Learned estimates of DFT results for possibly hypothetical materials (not calculations):

[ML-DFT (r2SCAN)] NaCuHgHfO4 [P2/c]: r2SCAN-calculated ε_inf = 4.5
[ML-r²SCAN+rVV10 with HSE06 band edges] cubic TiIr₃(110)/trigonal SiS₂(011̄1) Schottky contact, coincidence cell 2 (remark: this method failed a lab check): ΦBn = 1.8 eV
[ML-DFT (r2SCAN)] LiCu₂Zn₂ [P1̄]: formation energy per atom = -0.1 eV atom⁻¹
[ML-r²SCAN and HSE06] BaGd₂O₄ [Fd3̄m]: static dielectric constant ε0 = 16
[ML-r²SCAN on a learned potential's paths] Mg6GaCoSn2 [I-4], Co migration by the vacancy mechanism, path: the easiest: activation barrier for hopping = 1.6 eV
[ML-r²SCAN on a learned potential's paths] CNAS (Ca₃Al₃NbSi₂O₁₄), calcium vacancy hopping, ion charge: 2, path: the easiest: activation barrier for hopping = 1.8 eV
[ML-DFT (r2SCAN)] Li₂CaMg₄Sc₂In₆ [R3m]: B0 = 47 GPa
[ML-DFT (r2SCAN)] Al2SnO2 [I4/mmm], (105) surface: surface energy = 0.8 J/m2
[ML-GW (G₀W₀@r²SCAN)] Ba(GaF₄)₂ [C2/m]: estimated VBM–CBM gap = 10.0 eV
[ML-DFT (r2SCAN)] Y₈BiPtO₁₇ [P4/mmm] (remark: without LO-TO splitting): highest-frequency Γ mode without LO–TO splitting = 691 cm⁻¹
[ML-r²SCAN+U] double perovskite CaMnTi₂O₆ [P4₂mc]: formation energy per atom = -3.1 eV atom⁻¹
[ML-G0W0 with spin-orbit coupling] K2AgAs [Cmcm]: estimated VBM–CBM gap = 2.0 eV